formula	space group	functional	bulk modulus [GPa]
Na3Mg3C16	P6/mmm	ML-r²SCAN+rVV10	109